Estimates for ideal, clean interfaces

AuSn(0001) (P6$_{3}$/mmc)/Nb$_{3}$Ge(100) (Pm$\bar{3}$n)
functional: ML-r2SCAN+rVV10
work of separation: 3.36 J/m^2

Pm-3m Ni3Ge(100) on P-31m CdAs2O6(10-10)
functional: ML-r2SCAN+rVV10
remark: this method failed a lab check: work of separation
work of separation: 3.24 J/m^2

Ag(001)/monazite-structured LaPO$_{4}$(010) interface
functional: ML-r2SCAN+rVV10
remark: this method failed a lab check: a work of adhesion's change between two substrates
work of separation: 0.51 J/m^2

K$_{2}$HgO$_{2}$(110) (I4/mmm)/InSe(0001) (R3m)
functional: ML-r2SCAN+rVV10
work of separation: 0.26 J/m^2

Pm-3m LaSn3(111) on R-3m YOF(0001)
functional: ML-r2SCAN+rVV10
remark: this method failed a lab check: work of separation
work of separation: 0.5 J/m^2

Ni$_{3}$S$_{2}$(21$\bar{3}$1) (R32)/Nb(111) (Im$\bar{3}$m)
functional: ML-r2SCAN+rVV10
work of separation: 3.64 J/m^2

NbB(111) (Cmcm)/Si$_{2}$N$_{2}$O(010) (Cmc2$_{1}$)
functional: ML-r2SCAN+rVV10
remark: this method failed a lab check: work of separation
work of separation: 2.71 J/m^2

Hf$_{2}$Si(211) (I4/mcm)/TlBiS$_{2}$(0001) (R$\bar{3}$m)
functional: ML-r2SCAN+rVV10
remark: this method failed a lab check: work of separation
work of separation: 0.72 J/m^2

BeO(11$\bar{2}$0) (P6$_{3}$mc)/Ca$_{2}$PI(10$\bar{1}$4) (R$\bar{3}$m)
functional: ML-r2SCAN+rVV10
work of separation: 0.42 J/m^2

Ti(10$\bar{1}$0) (P6$_{3}$/mmc)/NiCl$_{2}$(0001) (R$\bar{3}$m)
functional: ML-r2SCAN+rVV10
remark: this method failed a lab check: work of separation
work of separation: 0.53 J/m^2

Fe$_{3}$Al$_{2}$Si$_{4}$(001) (Cmcm)/MgCl$_{2}$(0001) (P$\bar{3}$m1)
functional: ML-r2SCAN+rVV10
remark: this method failed a lab check: work of separation
work of separation: 0.36 J/m^2

HfO$_{2}$(10$\bar{1}$) (P2$_{1}$/c)/Ca$_{3}$VN$_{3}$(100) (Cmcm)
functional: ML-r2SCAN+rVV10
work of separation: 1.45 J/m^2

Pnma PdSi(011) on P63/m Ca5P3O12F(11-20)
functional: ML-r2SCAN+rVV10
remark: this method failed a lab check: work of separation
work of separation: 1.06 J/m^2

PtCoO$_{2}$(0001) (R$\bar{3}$m)/PtSe$_{2}$(0001) (P$\bar{3}$m1)
functional: ML-r2SCAN+rVV10
work of separation: 2.91 J/m^2

LuPd(110) (Pm$\bar{3}$m)/TaTe$_{4}$(100) (P4/mcc)
functional: ML-r2SCAN+rVV10
work of separation: 1.55 J/m^2

Pm-3m LaPd3(111) on Fd-3m ZnFe2O4(111)
functional: ML-r2SCAN+rVV10
remark: this method failed a lab check: work of separation
work of separation: 2.57 J/m^2

NdGa$_{2}$(10$\bar{1}$1) (P6/mmm)/OsSb$_{2}$(010) (Pnnm)
functional: ML-r2SCAN+rVV10
remark: this method failed a lab check: work of separation
work of separation: 1.76 J/m^2

Fm-3m NaBr(100) on Pa-3 RuSe2(100)
functional: ML-r2SCAN+rVV10
work of separation: 0.55 J/m^2

TlBr(110) (Pm$\bar{3}$m)/Tb$_{2}$O$_{2}$Te(103) (I4/mmm)
functional: ML-r2SCAN+rVV10
work of separation: 0.67 J/m^2

Pm-3m ZrRu(100) on Pnma SrY2O4(001)
functional: ML-r2SCAN+rVV10
remark: this method failed a lab check: work of separation
work of separation: 2.06 J/m^2

LaGa$_{2}$(0001) (P6/mmm)/YSb(100) (Fm$\bar{3}$m)
functional: ML-r2SCAN+rVV10
work of separation: 1.41 J/m^2

Bi$_{12}$GeO$_{20}$(100) (I23)/BeS(100) (F$\bar{4}$3m)
functional: ML-r2SCAN+rVV10
work of separation: 1.4 J/m^2

I4/mcm V5Si3(110) on R-3m RbTbSe2(10-14)
functional: ML-r2SCAN+rVV10
remark: this method failed a lab check: work of separation
work of separation: 1.32 J/m^2

LaBi(100) (Fm$\bar{3}$m)/BAs(100) (F$\bar{4}$3m)
functional: ML-r2SCAN+rVV10
remark: this method failed a lab check: work of separation
work of separation: 1.37 J/m^2

CuSe$_{2}$(101) (Pnnm)/Mo$_{2}$GaC(10$\bar{1}$0) (P6$_{3}$/mmc)
functional: ML-r2SCAN+rVV10
work of separation: 1.51 J/m^2

Sr$_{2}$ZnN$_{2}$(110) (I4/mmm)/Ge(111) (Fd$\bar{3}$m)
functional: ML-r2SCAN+rVV10
work of separation: 1.55 J/m^2

Fe(111) (Im$\bar{3}$m)/MgO(100) (Fm$\bar{3}$m)
functional: ML-r2SCAN+rVV10
remark: this method failed a lab check: work of separation
work of separation: 0.92 J/m^2

Cu$_{2}$GeTe$_{3}$(010) (Imm2)/YSi(010) (Cmcm)
functional: ML-r2SCAN+rVV10
work of separation: 1.49 J/m^2

F-43m TiNiSn(110) on I4/mmm Cs2HgO2(001)
functional: ML-r2SCAN+rVV10
work of separation: 0.47 J/m^2

P63/mmc Ti(0001) on I4/mmm Sm2O2Te(103)
functional: ML-r2SCAN+rVV10
remark: this method failed a lab check: work of separation
work of separation: 2.31 J/m^2

P63/mmc Tc(0001) on Fdd2 Ag2O3(110)
functional: ML-r2SCAN+rVV10
remark: this method failed a lab check: work of separation
work of separation: 5.34 J/m^2

Y(0001) on RhSi(110) (FeSi structure)
functional: ML-r2SCAN+rVV10
remark: this method has passed no lab check, and failed one on pairs that react
work of separation: 3.48 J/m^2